Calculated results with some random noise added

We ran approximate HSE06 on a Si_Hf substitution next to Ti at a Hf site in HfSiO4 [I41/amd] (remark: Si_Hf–Ti_Hf(-4) may not be converged) and found that its complex binding energy with E_F at the conduction band's bottom is -0.47 eV.
When the first-neighbour pair formed by Hf on the In sublattice and Hf occupying one In site in bixbyite In2O3 [Ia-3] is calculated with approximate HSE06, the stabilization energy of the pair in Hf_In(+1) + Hf_In(+1) → Hf_In–Hf_In(+2) is -0.55 eV.
We ran approximate HSE06 on a complex of a C atom occupying an Al site and Si substituting for Al in α-Al2O3 and found that its binding energy (Fermi level at the valence band's top) is -0.55 eV.
We ran approximate r2SCAN on mobile interstitial H in Co (hcp) and found that its energy barrier for diffusion (excluding formation) (in all three dimensions) is 1.05 eV.
We ran approximate HSE06 on La migration by the interstitial mechanism in Si2N2O [Cmc21] (orthorhombic, charge +3) and found that its diffusion barrier (along [0 0 1]) is 2.03 eV.
We ran approximate r2SCAN on interstitial Li, q = +1 in Sc2O3 [Ia-3] (bixbyite) and found that its activation energy for migration (in all three dimensions) is 0.71 eV.
We ran approximate HSE06 on Zn on Sn's site next to interstitial H in tetragonal rutile SnO2 and found that its binding energy (attraction positive) for Zn_Sn(-2) + H_i(+1) → Zn_Sn–H_i(-1) is 1.78 eV.
We ran approximate HSE06 on an extra H atom between lattice sites with the Hf monovacancy as its nearest neighbour in HfZrO4 [Pc] (an ordered alloy) (remark: v_Hf can rearrange into a lower defect) and found that its defect-pair binding energy for v_Hf(-4) + H_i(+1) → v_Hf–H_i(-3) is 2.52 eV.
When the 1NN complex of substitutional Be on the Ga site with Li at an interstitial site in zinc-blende GaAs [F-43m] is calculated with approximate HSE06, the binding energy (positive if they attract) (between neutral defects) is 1.6 eV.
We ran approximate HSE06 on diffusing K interstitials carrying total charge +1 in ZnTe (zinc-blende) (remark: The lowest form's or the saddle's largest moves, in the smaller cell and then in HSE06, add up to over 0.8 Å, so HSE06's value is less sure) and found that its migration enthalpy (in all three dimensions) is 0.89 eV.
When Sn on interstitial sites carrying total charge +4 in ZnO [P63mc] (wurtzite) is calculated with approximate HSE06 (remark: r2SCAN's barrier changed by +0.32 eV from the smaller supercell to the larger, so it may not be converged in the cell's size; In r2SCAN another form that isn't compact lies up to 0.3 eV below the one that the barrier counts from), the migration barrier (within the (0 0 1) plane) is 1.9 eV.
When a complex of a Ge atom occupying an Y site and a H interstitial in C-type Y2O3 is calculated with approximate HSE06, the binding energy when E_F lies at mid-gap is 0.15 eV.